Calculated results with some random noise added

At the approximate DFT (r2SCAN) level, Co interstitial migration in BN (space group F-43m) (zinc-blende, q=+1, unpaired electrons: 2) shows a three-dimensional migration energy of 1.72 eV.
At the approximate hybrid DFT (HSE06) level, Ta migration by the interstitial mechanism in HfO2 (space group P21/c) (monoclinic, charge +5) shows a migration barrier along [1 0 1] of 3.26 eV.
According to approximate DFT (r2SCAN), Ru interstitial migration in AlN (space group P63mc) (wurtzite, q=+2) has a migration energy in the (0 0 1) plane of 3.36 eV.
According to approximate hybrid DFT (HSE06), diffusion of O-site S via O vacancies in ZrO2 (space group P21/c) (monoclinic, q=0) (remark: In HSE06, in the smaller cell, the end of a hop relaxed to below the form that HSE06's barrier counts from, so that barrier may be too low by about 0.1 eV) has a migration barrier along [0 1 0] of 2.81 eV.
According to approximate DFT (r2SCAN), diffusion of O-site N via O vacancies in MgO (space group Fm-3m) (rock-salt, q=-1) has a three-dimensional migration energy of 5.44 eV.
According to approximate DFT (r2SCAN), Pt interstitial migration in In2O3 (space group Ia-3) (bixbyite, q=+2) (remark: r2SCAN's barrier changed by +0.32 eV from the smaller supercell to the larger, so it may not be converged in the cell's size) has a three-dimensional migration energy of 1.4 eV.
According to approximate DFT (r2SCAN), Si migration by the interstitial mechanism in ZnS (space group F-43m) (zinc-blende, charge 0) (remark: At the highest saddle the closed shell isn't the lowest electronic state) has a three-dimensional migration energy of 0.67 eV.
At the approximate DFT (r2SCAN) level, diffusion of Ga-site Sn via Ga vacancies in GaSb (space group F-43m) (zinc-blende, q=-2) shows a three-dimensional migration energy of 1.91 eV.
At the approximate DFT (r2SCAN) level, Sc migration by the vacancy mechanism in BeO (space group P63mc) (wurtzite, on Be's site, paired with a vacancy of Be, charge -1) shows a migration energy in the (0 0 1) plane of 2.37 eV.
According to approximate DFT (r2SCAN), Zr interstitial migration in Y3Al5O12 (space group Ia-3d) (garnet, q=+4) (remark: In r2SCAN a form with the displaced host atom further from the guest, or the host further rearranged, lies up to 0.2 eV below the lowest compact form) has a three-dimensional migration energy of 1.75 eV.
At the approximate DFT (r2SCAN) level, Ar interstitial migration in ZnSe (space group F-43m) (zinc-blende, q=0) shows a three-dimensional migration energy of 0.07 eV.
At the approximate DFT (r2SCAN) level, Mg interstitial migration in MoS2 (space group P63/mmc) (bulk 2H, q=+2) shows a migration energy in the (0 0 1) plane of 1.19 eV.
According to approximate DFT (r2SCAN), In interstitial migration in ZnTe (space group F-43m) (zinc-blende, q=+1) (remark: The lowest form's or the saddle's largest moves, in the smaller cell and then in HSE06, add up to over 0.8 Å, so HSE06's value is less sure) has a three-dimensional migration energy of 1.35 eV.
At the approximate DFT (r2SCAN) level, B interstitial migration in InP (space group F-43m) (zinc-blende, q=+3) (remark: The lowest form's or the saddle's largest moves, in the smaller cell and then in HSE06, add up to over 0.8 Å, so HSE06's value is less sure) shows a three-dimensional migration energy of 1.03 eV.
At the approximate DFT (r2SCAN) level, Be interstitial migration in SrTiO3 (space group I4/mcm) (tetragonal, q=+2) shows a three-dimensional migration energy of 1.07 eV.
At the approximate hybrid DFT (HSE06) level, Ca interstitial migration in TiO2 (space group P42/mnm) (rutile, q=+2) (remark: The test that the top is a first-order saddle didn't settle) shows a migration barrier along [0 0 1] of 1.19 eV.
According to approximate hybrid DFT (HSE06), Pt interstitial migration in La2O3 (space group P-3m1) (hexagonal, q=+2) has a migration energy in the (0 0 1) plane of 2.18 eV.
At the approximate DFT (r2SCAN) level, diffusion of Sc-site Zr via Sc vacancies in Sc2O3 (space group Ia-3) (bixbyite, q=-2) shows a three-dimensional migration energy of 3.2 eV.
According to approximate DFT (r2SCAN), vanadium interstitial migration in GaP (space group F-43m) (zinc-blende, q=+2, unpaired electrons: 3) has a three-dimensional migration energy of 1.68 eV.
At the approximate hybrid DFT (HSE06) level, diffusion of O-site C via O vacancies in Al2O3 (space group C2/m) (θ-phase, q=-2) (remark: At the highest saddle the closed shell isn't the lowest electronic state) shows a migration barrier along [0 1 0] of 3.86 eV.
At the approximate hybrid DFT (HSE06) level, Cr interstitial migration in SnO (space group P4/nmm) (tetragonal, q=+1, unpaired electrons: 3) (remark: If the spin changes on the way, to 5 unpaired electrons, the barrier in r2SCAN could be as low as 1.24 eV; If the spin changes on the way, to 5 unpaired electrons, the barrier in HSE06 could be as low as 1.06 eV) shows a migration energy in the (0 0 1) plane of 1.64 eV.
According to approximate DFT (r2SCAN), Sn interstitial migration in WS2 (space group P63/mmc) (bulk 2H, q=+2) (remark: r2SCAN's barrier changed by -0.31 eV from the smaller supercell to the larger, so it may not be converged in the cell's size) has a migration energy in the (0 0 1) plane of 1.77 eV.
According to approximate DFT (r2SCAN), Be migration by the interstitial mechanism in WSe2 (space group P63/mmc) (bulk 2H, charge +2) has a migration energy in the (0 0 1) plane of 0.66 eV.
According to approximate DFT (r2SCAN), Ca interstitial migration in ordered Hf0.5Zr0.5O2 (space group Pc) (ordered ferroelectric, q=+2) (remark: r2SCAN's barrier changed by +0.34 eV from the smaller supercell to the larger, so it may not be converged in the cell's size) has a migration barrier along [1 0 0] of 2.31 eV.
According to approximate DFT (r2SCAN), H interstitial migration in CaF2 (space group Fm-3m) (fluorite-type, q=-1) has a three-dimensional migration energy of 0.7 eV.
According to approximate DFT (r2SCAN), diffusion of O-site F via O vacancies in ZnO (space group P63mc) (wurtzite, q=+1) has a migration energy in the (0 0 1) plane of 2.38 eV.
According to approximate hybrid DFT (HSE06), As interstitial migration in Si (space group Fd-3m) (diamond-cubic, q=-1) has a three-dimensional migration energy of 0.71 eV.
At the approximate DFT (r2SCAN) level, vanadium interstitial migration in SnO2 (space group P42/mnm) (rutile, q=+4, unpaired electrons: 1) shows a migration barrier along [0 0 1] of 0.06 eV.
According to approximate hybrid DFT (HSE06), Zr interstitial migration in GaN (space group P63mc) (wurtzite, q=+2) has a migration energy in the (0 0 1) plane of 1.78 eV.
According to approximate DFT (r2SCAN), H migration by the interstitial mechanism in NiSi (space group Pnma) (orthorhombic) has a migration barrier along [0 1 0] of 0.41 eV.
At the approximate DFT (r2SCAN) level, Cu interstitial migration in HfSiO4 (space group I41/amd) (zircon-type, q=+2, unpaired electrons: 1) shows a migration barrier along [0 0 1] of 0.44 eV.
According to approximate DFT (r2SCAN), diffusion of Si-site Te via Si vacancies in SiC (space group P63mc) (4H, q=-2) has a migration energy in the (0 0 1) plane of 4.25 eV.